Surrogate-model predictions

At the surrogate r2SCAN+rVV10 level, the cubic Fe(100)/hexagonal InGaO3(11-20) interface (remark: this method failed a lab check: work of separation) shows a work per unit area to separate the interface into two free surfaces of 2.08 J/m2.
According to surrogate r2SCAN+rVV10, the hexagonal NbSe2(0001)/TiSi2(111) [Fddd] interface has a work per unit area to separate the interface into two free surfaces of 0.76 J/m2.
According to surrogate r2SCAN+rVV10, the face-centered cubic Pd(111)/hexagonal Al5C3N(0001) interface (remark: this method failed a lab check: work of separation) has a work per unit area to separate the interface into two free surfaces of 2.43 J/m2.
According to surrogate r2SCAN+rVV10, the face-centered cubic Th(100)/orthorhombic FeP2(101) interface (remark: this method failed a lab check: work of separation) has a work per unit area to separate the interface into two free surfaces of 3.54 J/m2.
According to surrogate r2SCAN+rVV10, the cubic LaRu2(100)/tetragonal MnAl(001) interface has a work per unit area to separate the interface into two free surfaces of 3.84 J/m2.
At the surrogate r2SCAN+rVV10 level, the rhombohedral B13C2(01-12)/cubic SiGe(110) interface (remark: this method failed a lab check: work of separation) shows a work per unit area to separate the interface into two free surfaces of 2.97 J/m2.
According to surrogate r2SCAN+rVV10, the rhombohedral NaNO3(10-11)/monoclinic Ta2O5(100) interface has a work per unit area to separate the interface into two free surfaces of 0.58 J/m2.
According to surrogate r2SCAN+rVV10, the tetragonal NbPd3(112)/tetragonal NiF2(110) interface (remark: this method failed a lab check: work of separation) has a work per unit area to separate the interface into two free surfaces of 1.08 J/m2.
At the surrogate r2SCAN+rVV10 level, the tetragonal WB(112)/orthorhombic NbB(111) interface shows a work per unit area to separate the interface into two free surfaces of 5.1 J/m2.
According to surrogate r2SCAN+rVV10, a film of La(001) on NaF(110) (remark: this method failed a lab check: a work of adhesion's change between two substrates) has a reversible work per unit area to separate the interface into two free surfaces of 0.74 J/m2.
At the surrogate r2SCAN+rVV10 level, Pm-3n Mo3Si(111) on P-31m InSiTe3(0001) (remark: this method failed a lab check: work of separation) shows a work per unit area to separate the interface into two free surfaces of 2.57 J/m2.
At the surrogate r2SCAN+rVV10 level, the trigonal Ta2C(10-10)/tetragonal NiF2(110) interface (remark: this method failed a lab check: work of separation) shows a work per unit area to separate the interface into two free surfaces of 1.82 J/m2.
At the surrogate r2SCAN+rVV10 level, a film of Ta(110) on HfSi2(111) (remark: this method has passed no lab check, and failed one on pairs that react) shows a reversible work per unit area to separate the interface into two free surfaces of 4.17 J/m2.
According to surrogate r2SCAN+rVV10, P6/mmm LaCu2(10-11) on Cmce Bi2TeO6(010) (remark: this method failed a lab check: work of separation) has a work per unit area to separate the interface into two free surfaces of 3.07 J/m2.
According to surrogate r2SCAN+rVV10, the B32 LiGa(111)/hexagonal NbSi2(0001) interface has a work per unit area to separate the interface into two free surfaces of 1.47 J/m2.
At the surrogate r2SCAN+rVV10 level, the tetragonal Pt2Si(101)/tetragonal Hf2Ge(112) interface shows a work per unit area to separate the interface into two free surfaces of 3.71 J/m2.
At the surrogate r2SCAN+rVV10 level, the CuAu-I-type MnPt(101)/tetragonal YSi2(001) interface shows a work per unit area to separate the interface into two free surfaces of 2.97 J/m2.
At the surrogate r2SCAN+rVV10 level, the FeB-type TiB(101)/cubic ZnS(100) interface (remark: this method failed a lab check: work of separation) shows a work per unit area to separate the interface into two free surfaces of 2.88 J/m2.
According to surrogate r2SCAN+rVV10, the tetragonal Sn(101)/trigonal CaCd2As2(0001) interface (remark: this method failed a lab check: work of separation) has a work per unit area to separate the interface into two free surfaces of 0.72 J/m2.
According to surrogate r2SCAN+rVV10, the face-centered cubic Al(100)/orthorhombic Pd2B(110) interface has a work per unit area to separate the interface into two free surfaces of 2.77 J/m2.
According to surrogate r2SCAN+rVV10, the orthorhombic WTe2(001)/cubic HoTl(100) interface has a work per unit area to separate the interface into two free surfaces of 1.58 J/m2.
According to surrogate r2SCAN+rVV10, the γ-Ni(100)/cubic VN(100) interface has a work per unit area to separate the interface into two free surfaces of 2.91 J/m2.
At the surrogate r2SCAN+rVV10 level, the CsCl-type HoRh(111)/α-BaCu2Se2(001) interface (remark: this method failed a lab check: work of separation) shows a work per unit area to separate the interface into two free surfaces of 2.57 J/m2.
According to surrogate r2SCAN+rVV10, the rhombohedral Ba2NF(01-12)/orthorhombic BaNb2O6(010) interface has a work per unit area to separate the interface into two free surfaces of 0.55 J/m2.
At the surrogate r2SCAN+rVV10 level, the cubic LaTe(100)/orthorhombic ZnAs(100) interface (remark: this method failed a lab check: work of separation) shows a work per unit area to separate the interface into two free surfaces of 1.14 J/m2.
At the surrogate r2SCAN+rVV10 level, a film of Sr(111) on HfN(110) (remark: this method has passed no lab check, and failed one on pairs that react) shows a reversible work per unit area to separate the interface into two free surfaces of 2.15 J/m2.
At the surrogate r2SCAN+rVV10 level, a film of Ce(111) on α-cristobalite-structured SiO2(111) (remark: this method failed a lab check: a work of adhesion's change between two substrates) shows a reversible work per unit area to separate the interface into two free surfaces of 1.55 J/m2.
According to surrogate r2SCAN+rVV10, the rhombohedral Sb(0001)/orthorhombic Pd2B(010) interface has a work per unit area to separate the interface into two free surfaces of 1.33 J/m2.
According to surrogate r2SCAN+rVV10, the cubic ScAl3(110)/cubic Y2Ti2O7(110) interface (remark: this method failed a lab check: work of separation) has a work per unit area to separate the interface into two free surfaces of 1.44 J/m2.
According to surrogate r2SCAN+rVV10, P63/mmc Ti2GaN(0001) on R-3c GaF3(01-12) (remark: this method failed a lab check: work of separation) has a work per unit area to separate the interface into two free surfaces of 2.84 J/m2.
According to surrogate r2SCAN+rVV10, the hexagonal PtSn(10-10)/tetragonal InGaP2(100) [zincblende (110)] interface (remark: this method failed a lab check: work of separation) has a work per unit area to separate the interface into two free surfaces of 1.74 J/m2.
According to surrogate r2SCAN+rVV10, Ta(110) on KCl(110) (rock salt structure) (remark: this method failed a lab check: a work of adhesion's change between two substrates) has a reversible work per unit area to separate the interface into two free surfaces of 0.6 J/m2.